Machine-learning estimates for known or invented materials:

When Ba1 Cu4 Sr1 Te4 [No. 11] is calculated with ML-HSEsol, the high-frequency dielectric constant ε∞ is 8.5.
When As1 Rh1 [No. 194] is calculated with ML-r2SCAN, quasi-harmonic to first order, the r2SCAN-calculated average linear thermal expansivity at T = 300 K is 11.5 ×10⁻⁶ K⁻¹.
We ran ML-DFT-r2SCAN on Li solute in hcp Co at 850 K and found that its Gibbs free energy of grain boundary segregation is -0.19 eV.
When O3 P1 Sr1 [No. 74] is calculated with ML-DFT-HSE06, the predicted bandgap is 5.54 eV.
When a-HfO2-Al2O3-Ta2O5-Na2O (molar ratio 81.7:9.5:4.7:4.1) is calculated with ML-r2SCAN with HSE06's shift (remark: a learned potential made the glass; this method failed a lab check), the predicted Tauc-plot optical bandgap is 5.23 eV.
We ran ML-r2SCAN with HSE06 band edges on a film of TaPd3 on Ga2AsSb(001) (remark: this method failed a lab check) and found that its Schottky barrier to the conduction band is 0.17 eV.
When paired As-on-Ta and Ta-on-As antisites in As1 Ta2 [No. 140] (charge: 0) is calculated with ML-DFT-r2SCAN, the formation energy of a close antisite pair is 3.77 eV.
When K0.5Na0.5Ta0.75Sb0.25O3/La0.5Y0.5AlO3 grown on LSAT(001) is calculated with an ML model of a dielectric-dependent hybrid with spin–orbit coupling (remark: this method failed a lab check), the barrier height for holes going from K0.5Na0.5Ta0.75Sb0.25O3 to La0.5Y0.5AlO3 is -0.29 eV.
When Ba2 N5 Np2 [No. 58] is calculated with ML-DFT-r2SCAN, the hole eff. mass is 7.7 m_e.
We ran ML-DFT-HSE06 on Te on In's site in In2TeO6 [P2/c] (remark: further charges may be stable) and found that its (1+/0) donor level above the valence band is 2.99 eV.
We ran ML-DFT-r2SCAN on O6 S1 Sr2 Zn1 [No. 29] (temperature: 300) and found that its directionally averaged lattice thermal conductivity κl at 300 K for a monoisotopic composition (Peierls–Boltzmann equation, r2SCAN) is 1.08 W m-1 K-1.
We ran ML-r2SCAN+rVV10 on a-Te55S42As3 (remark: a learned potential made the glass) and found that its modulus of elasticity is 16.8 GPa.
When the (0001) surface plane of P1 Sb14 Te13 [No. 146] is calculated with an ML model of the study of adsorption in HSE06+D4 (starting from r2SCAN's structures), the HSE06+D4 adsorption energy of hydrogen is 0.08 eV.
When KCu2PS4 [Pmn21] is calculated with ML-DFT-r2SCAN, the E_form is -0.60 eV atom⁻¹.
We ran ML-DFT-r2SCAN on amorphous Ga50Zn29Sn13In8 oxide (remark: a learned potential made the glass) and found that its static dielectric constant is 12.9.
When the (0 1 0) surface plane of Au3 Co5 Ga2 Te20 [No. 13] is calculated with ML-r2SCAN+rVV10, the work function is 4.90 eV.